Estimates, from a fitted model

For each compound: ML-estimated modulus of compression [GPa]; ML-estimated highest Γ-point phonon frequency [cm⁻¹]; ML-estimated indentation hardness [HV]
LiAsO₂, 33.7 821 236
GdPd₃B₀.₁₄Si₀.₂₁, 144 327 433
AlI, 17.5 284 96
YFe₄Si₁₂, 153 479 1144
Al₀.₂₁La₀.₇₉AsO₄, 118 901 619
PrCrAg3Sb3Te9, 43.2 187 116
K0.1Ni0.9O, 160 525 739
As12Ru4Au, 142 312 815
DyLuFePO₇, 148 1064 877
La₄TeP, 55 221 281
Al₀.₈Co₅.₉₂As₀.₄W₀.₈₈, 222 350 826
CeTi₂Ge₂, 93 297 560
EuBr₃, 23.8 183 90
Mn₂Cu₃As₂O₁₀, 91 869 636
NH₄As₄O₆Cl, 25.0 2040 166
Sm₂Hf₂O₇, 175 768 1283